Machine-learning estimates for possibly hypothetical materials (not calculations):

When orthorhombic PdSi(101) on a TiO2(112) (I41/amd) substrate is calculated with ML-r2SCAN+rVV10 with HSE06 band edges (remark: this method failed a lab check), the n-type Schottky barrier is 0.21 eV.
We ran ML-r2SCAN+rVV10 with HSE06 band edges on tetragonal W2B(101) on a cubic CdO(100) substrate (remark: this method failed a lab check) and found that its n-type Schottky barrier is -1.03 eV.
We ran ML-r2SCAN+rVV10 with HSE06 band edges on cubic HfB12(110) on a cubic CuBr(111)A substrate (remark: this method failed a lab check) and found that its n-type Schottky barrier is 1.32 eV.
When R32 Ni3Se2(10-11) on I-42d MgGeAs2(100) is calculated with ML-r2SCAN+rVV10 with HSE06 band edges (remark: this method failed a lab check), the n-type Schottky barrier is 1.01 eV.